Formula & Space group & Case & Theory & Remark & Result \\
\hline
amorphous SiO2/HfO2 with an oxide layer of 75% Ge and 25% Sn & - & - & ML-DFT (r2SCAN) & a learned potential made the glass; this method failed a lab check; the HfO2 is largely crystalline & threshold shift -0.081 V \\
two-layer GeS & - & - & ML-r²SCAN+rVV10 & this method failed a lab check & work of separation 0.461 J/m² \\
tetragonal IrO2 (110) deposited on rhombohedral RbTbS2 (10-14) & - & - & ML-r²SCAN+rVV10 & this method failed a lab check & work of separation 1.43 J/m² \\
Al2CuPd3Hf2 & P3m1, #156 & - & ML-DFT (r2SCAN) & - & predicted band gap 0.00 eV \\
junction between SrSn0.5Ti0.5O3 and LaScO3, strained to BaHf0.25Ti0.75O3 (001) & - & - & an ML model of a dielectric-dependent hybrid + SOC & this method failed a lab check & electron barrier from the first layer into the second 1.40 eV \\
71SiO$_{2}$–29Y$_{2}$O$_{3}$ glass (mol%) & - & - & ML-DFT (r2SCAN) & a learned potential made the glass & predicted gap with tail states 4.67 eV \\
Cr4HfSr3P4O22 & P-1, #2 & - & ML-r²SCAN+U and HSE06 & - & static dielectric constant 10.6 \\
amorphous Hf56Al44 oxynitride with 50% N & - & - & ML-r²SCAN+rVV10 & a learned potential made the glass & density 7.54 g/cm³ \\
Sr4Te3Se & P2/c & - & ML-hybrid DFT (HSE06) & - & electronic permittivity 5.16 \\
GaNaPo2 & I4/mcm, #140 & - & ML-r²SCAN+rVV10 & - & hole mass 0.50 m_e \\
V2Ba3S8 & Pmmn, #59 & - & ML-r²SCAN+rVV10 & - & bulk modulus 40.0 GPa \\
TiAl2Te5 & C2/m, #12 & - & ML-r²SCAN+rVV10 & - & shear modulus 15.0 GPa \\
a-Al0.86La0.11Ti0.03O1.52 & - & - & ML-r²SCAN+rVV10 & a learned potential made the glass & density 3.67 g/cm³ \\
Al2C3N6 & R-3c, #167 & Si incorporated on the Al sublattice & ML-r²SCAN with HSE06 band edges & further charges may be stable & transition level above valence band (0/-1) 3.51 eV \\
cubic ScNiBi (110)/rhombohedral InF3 (10-14) stack & - & - & ML-r²SCAN+rVV10 with HSE06 band edges & - & valence offset (film less substrate) 6.23 eV \\
Hf2Y3RbO9 & P2_1, #4 & - & ML-r²SCAN+rVV10 & - & electron effective mass 0.99 electron masses \\